ML-HSE06 predicts that a Ti vacancy in HfTiSnO6 in Pna21, no. 33 (remark: further charges may be stable) has a (0/1+) charge transition level above the VBM of 1.4 eV. ML-r2SCAN gives the (Pb_Ca + Ca_Pb) defect complex in Ca3PbS4 in I-43m, no. 217 (charge: 0) a formation energy of a close antisite pair of 0.3 eV.